Approximate values from a learned model for possibly hypothetical materials (not first-principles results)

We ran ML-r2SCAN+rVV10 on amorphous Si57N21C22 at 2.655 g/cm³ (remark: a learned potential made the glass) and found that its ΔEf is -0.19 eV atom⁻¹.
When a-Ge–S (59 at.% Ge and 41 at.% S) is calculated with ML-r2SCAN+rVV10 (remark: a learned potential made the glass), the ΔEf is -0.08 eV atom⁻¹.
We ran ML-r2SCAN+rVV10 on a-Hf-Si-O-N (cation ratio Hf:Si = 77:23, N/(N+O) = 0.43) (remark: a learned potential made the glass) and found that its ΔEf is -2.65 eV atom⁻¹.
When a-GaInSiOx (Ga:In:Si = 81:12:7) is calculated with ML-r2SCAN+rVV10 (remark: a learned potential made the glass), the ΔEf is -2.05 eV atom⁻¹.
When amorphous La80Lu20 oxide is calculated with ML-r2SCAN+rVV10 (remark: a learned potential made the glass), the ΔEf is -3.68 eV atom⁻¹.
When a-LaYTiOx (La:Y:Ti = 66:20:14) is calculated with ML-r2SCAN+rVV10 (remark: a learned potential made the glass), the ΔEf is -3.70 eV atom⁻¹.
We ran ML-r2SCAN+rVV10 on amorphous Sn59In26Si10Al5 oxide (remark: a learned potential made the glass) and found that its ΔEf is -1.93 eV atom⁻¹.
We ran ML-r2SCAN+rVV10 on a-Ge–Si–S (23 at.% Ge, 32 at.% Si and 45 at.% S) (remark: a learned potential made the glass) and found that its ΔEf is -0.28 eV atom⁻¹.
We ran ML-r2SCAN+rVV10 on amorphous Ca84Mg8Hf8 oxide (remark: a learned potential made the glass) and found that its ΔEf is -3.08 eV atom⁻¹.
We ran ML-r2SCAN+rVV10 on amorphous Ti31Sc29Bi22Si18 oxide (remark: a learned potential made the glass) and found that its ΔEf is -3.00 eV atom⁻¹.
When a-Ge–Te–S (38 at.% Ge, 24 at.% Te and 38 at.% S) is calculated with ML-r2SCAN+rVV10 (remark: a learned potential made the glass), the ΔEf is -0.12 eV atom⁻¹.
When amorphous Al87Zr13 oxynitride with 50% N is calculated with ML-r2SCAN+rVV10 (remark: a learned potential made the glass), the ΔEf is -2.28 eV atom⁻¹.